## RbGa4Au3S6O2 (space group P-1, No. 2)
ML-r2SCAN+rVV10 results
largest phonon band gap: 189 cm^-1

## CuHfF6 (space group P4/nnc, No. 126)
ML-r2SCAN+U results
maximum local spin magnetic moment μ_spin within a sphere: 0.80 μ_B

## CaGa3Fe (space group Pm-3m, No. 221)
ML-r²SCAN results
mean-field transition temperature TMF: 757 K

## Ba2In(CO3)2F3 (space group Pbcn, No. 60), at T = 300 K
ML-r²SCAN results
lattice thermal diffusivity (D_lat): 0.66 mm²/s

## NiInS2 (space group R-3m)
ML-r²SCAN results
figure of merit ρ0λ: 29.4 ×10⁻¹⁶ Ω m²

## YCuSnSe3 (space group P2_1/m, No. 11), interstitial Se, at the allowed chemical potentials that minimize its formation energy
ML-r2SCAN+rVV10 with HSE06 band edges results
remark: further charges may be stable
formation energy in the +1 charge state with the Fermi level at the valence band maximum: 1.49 eV

## Ca2La2Mo3O12 (space group R3, No. 146)
ML-r2SCAN+U results
ferromagnetic stabilization energy relative to the lowest competing magnetic order: -8 meV per magnetic atom

## La2Y2CrSbAs8Pd6 (space group C2/m)
ML-r²SCAN results
bulk modulus (K): 100 GPa